Estimates, from a fitted model

Using Re₀.₂Tc₀.₈O₂? Its ML-estimated electronic permittivity is 10.0.
Using LiHoLu₂HgSe₆? Its ML-estimated electronic permittivity is 8.4.
Using MgGeP₂ (magnesium germanium diphosphide)? Its ML-estimated electronic permittivity is 7.8.
Using GeCl₂ (germanous chloride)? Its ML-estimated electronic permittivity is 4.67.
Using Co₀.₁Ir₀.₉P₃? Its ML-estimated electronic permittivity is 11.7.
Using CsGaO₂? Its ML-estimated electronic permittivity is 2.93.